Surrogate-model predictions

{"compound": "tetragonal Hf5Te4 (110) on top of tetragonal Ta2Ni (211)", "method": "estimated r2SCAN+rVV10", "work of separation per unit area [J m-2]": 2.43}
{"compound": "Pnma PtSi(100) on Cmcm Fe3Al2Si4(001)", "method": "estimated r2SCAN+rVV10", "work of separation per unit area [J m-2]": 3.86}
{"compound": "monoclinic Nb6C5 (110) on top of cubic TmAu (100)", "method": "estimated r2SCAN+rVV10", "work of separation per unit area [J m-2]": 3.35}
{"compound": "cubic Rb2SnCl6 (110) on top of monoclinic Cu2SiS3 (010)", "method": "estimated r2SCAN+rVV10", "work of separation per unit area [J m-2]": 0.44}
{"compound": "tetragonal Ni3P (110) on top of cubic Mg2Si (110)", "method": "estimated r2SCAN+rVV10", "remark": "this method failed a lab check: work of separation", "work of separation per unit area [J m-2]": 2.1}
{"compound": "orthorhombic Nb5B6 (010) on top of cubic Rh2P (110)", "method": "estimated r2SCAN+rVV10", "work of separation per unit area [J m-2]": 4.24}
{"compound": "orthorhombic PdGe (111) on top of tetragonal NbP (001)", "method": "estimated r2SCAN+rVV10", "work of separation per unit area [J m-2]": 3.5}
{"compound": "orthorhombic PtSi (100) on top of orthorhombic V3B4 (110)", "method": "estimated r2SCAN+rVV10", "work of separation per unit area [J m-2]": 3.32}
{"compound": "cubic Ag (100) on top of cubic Ti3AlN (110)", "method": "estimated r2SCAN+rVV10", "work of separation per unit area [J m-2]": 3.11}
{"compound": "hexagonal YB2 (11-20) on top of cubic KMgH3 (100)", "method": "estimated r2SCAN+rVV10", "remark": "this method failed a lab check: work of separation", "work of separation per unit area [J m-2]": 0.95}
{"compound": "cubic Pd (100) on top of tetragonal NbP (001)", "method": "estimated r2SCAN+rVV10", "work of separation per unit area [J m-2]": 4.73}
{"compound": "Fm-3m PrN(100) on P-43m Cu3NbS4(110)", "method": "estimated r2SCAN+rVV10", "work of separation per unit area [J m-2]": 0.98}